Machine-learning estimates, not calculations

Pmn21 Cu2MgSiSe4(110) on Pmn21 Ag3PSe4(110) | ML-r²SCAN+rVV10 | work of separation: 0.65 J m⁻²
Fm-3m Yb(111)/Pm-3m VTc(111) interface | ML-r²SCAN+rVV10 | work of separation: 2.84 J m⁻²
P-3m1 Ti2O(10-10)/Im-3m Na(110) interface | ML-r²SCAN+rVV10 | work of separation: 1.23 J m⁻²
interface between Mg(0001) and Zr-terminated SrZrO3(101) (orthorhombic perovskite structure) | ML-r²SCAN+rVV10 (remark: this method failed a lab check: a work of adhesion's change between two substrates) | work of separation: 0.91 J m⁻²